Output of a DFT surrogate for materials that may not exist

| crystal | space group | case | functional | result |
|---|---|---|---|---|
| tetragonal Dy2Ba3O5Cl2 | P4/nbm, #125 | - | ML-HSE06 | normal-incidence reflectivity from ε∞ 0.09 |
| tetragonal Au2Y2C | P4/mbm, #127 | - | ML-r²SCAN+rVV10 | bulk/shear modulus ratio 2.7 |
| rhombohedral Mo6HoSe8 | R-3, #148 | - | ML-r2SCAN | max. plasma freq. 1.8 eV |
| cubic BiCs3Se3 | P2_13, #198 | - | ML-r²SCAN+rVV10 | E(VB) − E(VB−1) 0.00 eV |
| orthorhombic Al8Ir2Cr | Immm, #71 | - | ML-r2SCAN | bulk resistivity × electron mean free path 40 ×10⁻¹⁶ Ω m² |
| orthorhombic BiSrO2Br | Cmcm, #63 | absolute temperature 300 K | ML-r2SCAN | frequency ω at which the normalized cumulative κL reaches 90% 310 cm⁻¹ |
| orthorhombic AuPd2P2O8 | Fddd, #70 | absolute temperature 300 K | ML-r2SCAN | frequency ω at which the normalized cumulative κL reaches 90% 123 cm⁻¹ |
| orthorhombic ZnCu2GeO2S2 | Fmm2, #42 | - | ML-r2SCAN | absolute value of the hydrostatic piezoelectric modulus dh 2.7 pC/N |